All values below are estimates from a machine-learned model of what the named method would give, not calculations or measurements. Some random noise has been added.

Within the ML-estimated HSE06 approximation, the E_b (neutral pair from neutral constituents, > 0 is attractive) for a La–Fe defect pair (La_Ge–Fe_Si) in zincblende Si0.5Ge0.5 (F-43m, ordered alloy) takes the value about 1.70 eV.
Turning to a vacancy with one Zn and one Bi on neighbouring lattice sites in Si, the ML-estimated HSE06 total neutral-cluster binding energy amounts to 3.8 eV.
Entry for an extra Cu atom between lattice sites at the buried interface of HfC (rock salt)-covered SiGe (001) (remark: an idealized interface): ML-estimated r2SCAN interfacial segregation energy (energy at the preferred interface site, taking the semiconductor interior as zero) = -1.6 eV.
For Sb on Si's site next to W on Si's site in diamond cubic Si (Fd-3m), ML-estimated HSE06 gives the binding energy (positive if they attract) (between neutral defects) as about 1.5 eV.
The table lists the ML-estimated HSE06 binding energy (positive if they attract) (between neutral defects) for the aluminum-palladium pair (AlSi–PdGe) in zinc-blende SiGe (F4̄3m, an ordered alloy) as about 0.5 eV.
Density functional theory with ML-estimated HSE06 puts the trap binding energy (last interstitial only, all species neutral, positive if trapped) for the defect in diamond cubic Si (Fd-3m) made by adding a single Na interstitial to the dopant-decorated vacancy N2V at 3.15 eV.
The ML-estimated r2SCAN result for the relaxed separation work (lower of the values for leaving the impurity on the film or on the substrate) of α-cristobalite-structured SiO$_2$ (101) coated with Cr (110), with 7.3 atoms/nm² of S at the boundary (remark: not checked against measurements) is about 0.2 J m⁻².
According to ML-estimated HSE06, the binding energy for neutral defects (isolated defects minus complex) for Mn on C's site next to P on C's site in diamond (C) equals 3.6 eV.
The ML-estimated r2SCAN data give the minimum segregation energy (interface minus semiconductor interior, at the most favourable site) for the Fe_i defect sitting between the ZrGe film and the Si (111) surface (remark: an idealized interface) as -2.00 eV.
For the impurity-modified work of separation for an overlayer of Tl (0001) on MgF$_2$ (101) with a sheet density of 1.4e15 Cl atoms per cm² at the buried interface (remark: not checked against measurements), the ML-estimated r2SCAN value is 0.0 J m⁻².
System: an interstitial Nb atom trapped by a monovacancy with three As substituted in its first shell in diamond-cubic Ge (Fd-3m); functional: ML-estimated HSE06; interstitial binding energy (relative to the existing neutral cluster and a distant neutral interstitial, positive if bound): about 2.2 eV.
With the ML-estimated HSE06 functional, the binding energy (positive if they attract) (between neutral defects) for the complex formed by a substitutional Ge impurity at the Ga site and a F interstitial defect in monoclinic Ga$_{2}$O$_{3}$ works out to 3.6 eV.
Question: For Au_i–Cr_La in rhombohedral lanthanum aluminate (R-3c), what is the binding energy (positive if they attract) (between neutral defects) in ML-estimated HSE06? Answer: about 4.1 eV.
When an overlayer of Cu (111) on NiSi (011) with a sheet density of 6.0e14 Cl atoms per cm² at the buried interface (remark: this method has passed no lab check, and failed one on pairs that react) is treated with ML-estimated r2SCAN+rVV10, the relaxed film-substrate work of separation is 0.44 J m⁻².
